{"formula": "Sc₂In₄O₉", "sg": "C2/m, no. 12", "case": "(100) face", "xc": "ML-r2SCAN meta-GGA", "ionization energy [eV]": 6.39}
{"formula": "PdCr2O7", "sg": "P63/m", "case": "(10-11) surface", "xc": "ML-r2SCAN+U", "ionization energy [eV]": 7.39}
{"formula": "BiSiN3", "sg": "P-31m", "case": "(10-11) surface", "xc": "ML-r2SCAN meta-GGA", "ionization energy [eV]": 4.94}
{"formula": "CaBe(CO₃)₂", "sg": "C222₁, no. 20", "case": "(310) face", "xc": "ML-r2SCAN meta-GGA", "ionization energy [eV]": 6.76}